Q: What does ML-r2SCAN give for Ba3InTa4O12 in No. 229?
A: The modulus of rigidity (G) is 105 GPa.

Q: What does ML-r2SCAN with HSE06 band edges give for an Al-for-Dy substitution (Al_Dy) in K4Dy3BiSe8 in No. 166 (under the most favorable growth conditions for the defect) (remark: further charges may be stable)?
A: The energy of defect formation with the Fermi level at the gap centre is 0.79 eV.

Task: estimate the ML-r2SCAN+rVV10 result for amorphous germanium-phosphorus-selenium (9 at.% Ge, 11 at.% P and 80 at.% Se) (remark: a learned potential made the glass).
Answer: ρ 4.04 g/cc

Task: estimate the ML-r2SCAN result for amorphous SiO2/HfO2 with a mixed-oxide dipole layer (75% Te, 25% Ac) (remark: a learned potential made the glass; this method failed a lab check; the HfO2 is largely crystalline).
Answer: threshold voltage shift -0.755 V

Q: What does ML-r2SCAN give for Sb8S9 (01-12) in No. 166?
A: The surface energy σ is 0.23 J m-2.

Task: estimate the ML-r2SCAN+U+rVV10 result for a (011) slab of magnesium peroxide (MgO2) in No. 14.
Answer: ionization potential 5.79 eV

Q: What does an ML model of the study of adsorption in HSE06 (starting from r2SCAN+rVV10's structures) give for the (010) surface of Cd2FeCrO5 in Pmc21?
A: The HSE06 adsorption energy of CO is -0.57 eV.

Q: What does an ML model of a dielectric-dependent hybrid + SOC give for the Sr0.5Ca0.5TiO3/Ca0.5Pb0.5Sn0.5Ti0.5O3 heterojunction, coherently strained to (001)-oriented KTa0.5Sb0.5O3 (remark: this method failed a lab check)?
A: The valence band discontinuity ΔE_v (positive if higher in Sr0.5Ca0.5TiO3) is -0.85 eV.

Q: What does ML-HSE06 + SOC give for In0.3125Ga0.6875Sb/CdS0.375Se0.625 on GaSb(001) (remark: this method failed a lab check)?
A: The valence band discontinuity ΔE_v (positive if higher in In0.3125Ga0.6875Sb) is 1.64 eV.

Task: estimate the ML-r2SCAN+rVV10 result for Rb7Ca2Zn3Cd2Br21 in No. 36.
Answer: predicted band-gap energy 3.43 eV

Q: What does ML-r2SCAN+rVV10 give for MgAc2S4 in No. 36?
A: The electron effective mass is 0.55 m_0.

Q: What does an ML model of the study of adsorption in HSE06+D4 (starting from r2SCAN's structures) give for LaCo2PN (130) in No. 63?
A: The E_ads of CO (HSE06+D4) is -2.28 eV.

Q: What does ML-r2SCAN give for I in Al at 800 K?
A: The GB segregation free energy is -1.76 eV.

Task: estimate the ML-r2SCAN+rVV10 result for a-ITZO (In:Sn:Zn = 76:13:11) (remark: a learned potential made the glass).
Answer: formation energy -1.75 eV atom⁻¹

Task: estimate the ML-r2SCAN result for a-Zn-W-K-In-O (cation ratio Zn:W:K:In = 54:24:17:5) (remark: a learned potential made the glass).
Answer: static dielectric constant 11.3

Q: What does ML-r2SCAN give for Ca2La2MgSn3 in No. 65?
A: The electron-phonon resistivity at 300 K is 80 uOhm cm.

Q: What does ML-PBEsol give for PrZnBi2 in P4/nmm?
A: The electron-phonon resistivity at 300 K is 35.8 uOhm cm.

Q: What does ML-r2SCAN give for a Zr3Be/amorphous HfSiO4 gate stack (remark: a learned potential made the glass; this method failed a lab check)?
A: The gate electrode EWF is 3.89 eV.

Task: estimate the ML-r2SCAN+rVV10 result for Al and Sb on each other's sites in aluminum antimonide (AlSb) (charge: 0).
Answer: energy cost of swapping two nearby atoms 2.85 eV

Task: estimate the ML-r2SCAN with HSE06 band edges result for a B-for-Si substitution (B_Si) in Sn3SiO8 in No. 215 (under the most favorable growth conditions for the defect) (remark: further charges may be stable).
Answer: energy of defect formation with the Fermi level at the gap centre 1.78 eV

Task: estimate the ML-r2SCAN+rVV10 result for KNiHgSnSe4 (123) in No. 82.
Answer: surface energy σ 0.41 J m-2

Task: estimate the ML-r2SCAN result for Zr8P9W8C3 in No. 215.
Answer: heat of formation -0.79 eV atom⁻¹

Q: What does ML-r2SCAN give for Co3NiPt2 in No. 65?
A: The heat of formation is -0.10 eV atom⁻¹.

Task: estimate the ML-r2SCAN+rVV10 result for a-Al-Ta-Hf-O (cation ratio Al:Ta:Hf = 56:26:18) (remark: a learned potential made the glass).
Answer: formation energy -3.25 eV atom⁻¹

Q: What does ML-r2SCAN give for BaPd2S3 in No. 92?
A: The static relative permittivity is 16.5.

Task: estimate the ML-r2SCAN result for Zr5CGe3 in No. 25.
Answer: predicted band-gap energy 0.00 eV

Q: What does ML-r2SCAN+U give for LaSnF5 in No. 15?
A: The hole effective mass is 2.82 m_0.

Q: What does ML-HSE06+D3 give for rubidium aluminum sulfate (RbAl(SO4)2) in No. 2?
A: The predicted band-gap energy is 7.85 eV.

Q: What does ML-r2SCAN give for Li4La3Ti3O12Cl in No. 218?
A: The static relative permittivity is 16.2.

Q: What does ML-r2SCAN+rVV10 give for CuPd(110) on BaWO4(101) (scheelite structure) (remark: this method failed a lab check)?
A: The W_sep is 0.62 J m-2.

Q: What does ML-r2SCAN with HSE06's shift give for a-Si14.1Hf11.3Zr8.9O59.8N5.9 (remark: a learned potential made the glass; this method failed a lab check)?
A: The predicted E_Tauc is 4.68 eV.

Q: What does ML-r2SCAN give for a-Ge-Al-O (cation ratio Ge:Al = 74:26) (remark: a learned potential made the glass)?
A: The static dielectric constant is 6.59.